Throughout this document, values are a machine-learned model's estimates of what the named functional would produce, not calculations or measurements. Some random noise has been added.

This section concerns O-terminated PdCoO2(0001) covered first with 8.3e14 atoms/cm² of N and then with Rh(111) (remark: not checked against measurements), whose relaxed work of adhesion in ML-predicted r2SCAN is 1.53 J/m^2.
Note on a C–Sn defect pair (C_i–Sn_Si) in zincblende SiGe (No. 216, ordered arrangement of the alloy atoms): binding energy of the complex for neutral defects (energy released on pairing) with ML-predicted HSE06 is 0.9 eV.
At the ML-predicted HSE06 level, the pair binding energy (neutral charge states, negative if unbound) for the nearest-neighbour pair of O occupying one S site and P occupying one S site in single-layer WS2 is 0.2 eV.
Note that the ML-predicted r2SCAN best-site segregation energy for interstitial Nb at the ZrO1.71N0.19/SiGe3(001) interface (remark: an idealized interface; a learned potential made the glass) is about -3.52 eV.
Result for interstitial Na located at the Si(001)/PtGe boundary (remark: an idealized interface), ML-predicted r2SCAN level, interfacial segregation energy (energy at the preferred interface site, taking the semiconductor interior as zero): about -0.99 eV.
For the binding energy Eb (neutral defects, > 0 is attractive) of interstitial Al paired with N substituting for Ge in zinc-blende SiGe (F-43m, modeled as an ordered alloy), ML-predicted HSE06 yields 3.4 eV.
The ML-predicted r2SCAN work of separation for an interface holding 7.9e14 atoms/cm² of H between NiAl(110) and Li2O(110) (remark: not checked against measurements) is 0.9 J/m^2.
With exchange and correlation described by ML-predicted HSE06, the pairing energy for neutral pair from neutral constituents (positive = bound) for Ni on Sn's site next to interstitial O in rutile SnO2 (P42/mnm) is 1.0 eV.
Entry for a layer of Mg(0001) on a substrate of baddeleyite-structured HfO2(-111) with 9.2e14 atoms/cm² of O sandwiched between them (remark: not checked against measurements): ML-predicted r2SCAN relaxed interfacial work of separation = 2.1 J/m^2.
Modelling an extra Sc atom between lattice sites at the buried interface of Ta0.9Nb0.1O2.5-covered Si(001) (remark: an idealized interface; a learned potential made the glass) with ML-predicted r2SCAN, one finds that the interfacial dopant segregation energy is -4.20 eV.
Based on ML-predicted HSE06, the neutral-interstitial binding energy for the complex formed when a single B interstitial joins the As3V cluster in Ge is estimated at 3.5 eV.
The ML-predicted r2SCAN functional places the dopant segregation energy (positive if the dopant prefers the semiconductor interior to every interface site) for one Ag atom in an interstitial position at the junction of TiCu2Al and Ge(111) (remark: an idealized interface) at -1.8 eV.
Here the relaxed separation energy per unit area for a layer of Ti(0001) on a substrate of NbO(110) with S at a dose of 8.0e14 cm^-2 sandwiched between them (remark: this method has passed no lab check, and failed one on pairs that react) is given by ML-predicted r2SCAN+rVV10 as 2.51 J/m^2.
Modelling the Pt(001)/HfSiO4(100) interface with an amount of Ti equivalent to 1/2 ML (remark: this method failed a lab check: a work of adhesion's change between two substrates) with ML-predicted r2SCAN+rVV10, one finds that the relaxed separation work (lower of the values for leaving the impurity on the film or on the substrate) is 1.8 J/m^2.
For Au(111) on ReO3(110) with H at 3/4 monolayer coverage between them (remark: not checked against measurements), we find the ML-predicted r2SCAN work of separation to be about 0.0 J/m^2.
